Surrogate-model predictions

ML-r²SCAN+rVV10 run on Ag(111)/V-terminated V3Si(001) (A15 type) (remark: this method has passed no lab check, and failed one on pairs that react) finished: work of separation = 2.3 J/m²
ML-r²SCAN+rVV10 run on film of P6_3/mmc Mg(10-11) on Pm-3n Mo3Ge(100) finished: work of separation = 2.5 J/m²
ML-r²SCAN+rVV10 run on Pnma NiGe(101) on P63/mmc V2AlC(10-10) finished: work of separation = 2.35 J/m²
ML-r²SCAN+rVV10 run on film of P6_3/mmc Ti(0001) on Fm-3m NiO(100) (remark: this method failed a lab check: work of separation) finished: work of separation = 2.35 J/m²
ML-r²SCAN+rVV10 run on film of Pm-3m YZn(100) on Fm-3m AcH2(111) finished: work of separation = 1.73 J/m²
ML-r²SCAN+rVV10 run on film of Pm-3m FeNi3(111) on C2/m BiSe2(100) (remark: this method failed a lab check: work of separation) finished: work of separation = 2.35 J/m²
ML-r²SCAN+rVV10 run on Pm-3m HfRu(110) on Fm-3m CaF2(110) (remark: this method failed a lab check: work of separation) finished: work of separation = 0.92 J/m²
ML-r²SCAN+rVV10 run on film of P6_3/mmc La(0001) on R-3m NaRhO2(0001) (remark: this method failed a lab check: work of separation) finished: work of separation = 1.53 J/m²